Estimated by a model fitted to DFT

* α-quartz SiO2, complex of a vacant oxygen site and a H_i interstitial: ML-HSE06 (remark: shallow levels aren't counted) ε(0/-1) referenced to the valence band edge 5.58 eV
* α-Al2O3, complex of Na on the Al site and interstitial Na: surrogate HSE06 (remark: shallow levels aren't counted) (+2/+1) level measured from the valence band maximum 0.32 eV
* β-Ga2O3, first-neighbour pair formed by As occupying one Ga site and substitutional Zr on the Ga site: surrogate HSE06 (remark: shallow levels aren't counted) +3/+1 ionization level above the VBM 2.49 eV
* polar orthorhombic HfO2, Nb atom occupying a Hf site beside Na at a Hf site: ML-HSE06 (remark: shallow levels aren't counted) thermodynamic +1/0 level above the valence band 0.82 eV
* 4H-SiC (P63mc), Sn at a Si site next to an extra, interstitial N atom: ML-estimated HSE06 (remark: shallow levels aren't counted) ε(0/-1) referenced to the valence band edge 1.88 eV
* quartz-type GeO2, Nb on Ge's site next to W on Ge's site: ML-estimated HSE06 (remark: shallow levels aren't counted) E(+3/+2) − E_VBM 2.25 eV
* monoclinic ZrO2, V_O defect adjacent to interstitial N: ML-HSE06 (remark: shallow levels aren't counted) 0/-1 level relative to the VBM 4.25 eV
* diamond cubic Si (Fd-3m), nearest-neighbour configuration of Ag on the Si sublattice and a single Pt atom replacing Si: surrogate HSE06 (remark: shallow levels aren't counted) (0/-1) level measured from the valence band maximum 0.62 eV
* wurtzite GaN, vanadium interstitial complexed with the N self-interstitial: ML-hybrid DFT (HSE06) (remark: shallow levels aren't counted) transition level ε(2+/+) measured from the VBM 2.13 eV